Estimates from a network trained on simulations for real and hypothetical materials (not calculations).

Crystal; Functional; Remark; Effective work function [eV]
CaCo/a-ZrO2 stack; ML-r2SCAN meta-GGA; "a learned potential made the glass; this method failed a lab check"; 3.53
Pt3Ag/a-ZrO2 stack, interfacial oxygen 4.5 nm⁻²; ML-r2SCAN meta-GGA; "a learned potential made the glass; this method failed a lab check"; 5.78
V3Cd/a-Al2O3 stack; ML-r2SCAN meta-GGA; "a learned potential made the glass; this method failed a lab check"; 3.85
LuGa on amorphous ZrO2; ML-r2SCAN meta-GGA; "a learned potential made the glass; this method failed a lab check"; 3.60
crystalline Zr/a-HfSiO4 stack, interfacial oxygen 7 nm⁻²; ML-r2SCAN meta-GGA; "a learned potential made the glass; this method failed a lab check"; 3.92
Zr3Si/a-Al2O3 stack, interfacial oxygen 7 nm⁻²; ML-r2SCAN meta-GGA; "a learned potential made the glass; this method failed a lab check"; 3.64
Sn3V/a-ZrO2 stack; ML-r2SCAN meta-GGA; "a learned potential made the glass; this method failed a lab check"; 4.19
Ti3Zr/a-Al2O3 stack, interfacial oxygen 2 nm⁻²; ML-r2SCAN meta-GGA; "a learned potential made the glass; this method failed a lab check"; 3.67
crystalline HfWC2/a-HfO2 stack, interfacial oxygen 4.5 nm⁻²; ML-r2SCAN meta-GGA; "a learned potential made the glass; this method failed a lab check"; 3.86
Zr3W/a-HfSiO4 stack; ML-r2SCAN meta-GGA; "a learned potential made the glass; this method failed a lab check"; 3.92
crystalline TiSiC2/a-Al2O3 stack; ML-r2SCAN meta-GGA; "a learned potential made the glass; this method failed a lab check"; 3.97
Hf3Al/a-ZrO2 stack; ML-r2SCAN meta-GGA; "a learned potential made the glass; this method failed a lab check"; 3.71
AlLa/a-HfO2 stack, interfacial oxygen 4.5 nm⁻²; ML-r2SCAN meta-GGA; "a learned potential made the glass; this method failed a lab check"; 3.33
Be3Tl/a-Al2O3 stack, interfacial oxygen 2 nm⁻²; ML-r2SCAN meta-GGA; "a learned potential made the glass; this method failed a lab check"; 3.65
Y3Pt/a-SiO2 stack; ML-r2SCAN meta-GGA; "a learned potential made the glass; this method failed a lab check"; 3.18
crystalline Bi3Nb/a-Al2O3 stack; ML-r2SCAN meta-GGA; "a learned potential made the glass; this method failed a lab check"; 4.32
Cd3Ta/a-Al2O3 stack, interfacial oxygen 7 nm⁻²; ML-r2SCAN meta-GGA; "a learned potential made the glass; this method failed a lab check"; 4.84
Au3Hf/a-HfO2 stack, interfacial oxygen 7 nm⁻²; ML-r2SCAN meta-GGA; "a learned potential made the glass; this method failed a lab check"; 4.79
Mn3Pt/a-HfO2 stack, interfacial oxygen 4.5 nm⁻²; ML-r2SCAN meta-GGA; "a learned potential made the glass; this method failed a lab check"; 4.76
crystalline NbRe on amorphous ZrO2 with 4.5 O/nm² between them; ML-r2SCAN meta-GGA; "a learned potential made the glass; this method failed a lab check"; 4.04
Sc3Cu/a-ZrO2 stack; ML-r2SCAN meta-GGA; "a learned potential made the glass; this method failed a lab check"; 3.60
crystalline HfSnC2/a-HfO2 stack; ML-r2SCAN meta-GGA; "a learned potential made the glass; this method failed a lab check"; 4.36
PtHf/a-Al2O3 stack; ML-r2SCAN meta-GGA; "a learned potential made the glass; this method failed a lab check"; 3.92
Ag3Ru on amorphous ZrO2; ML-r2SCAN meta-GGA; "a learned potential made the glass; this method failed a lab check"; 4.14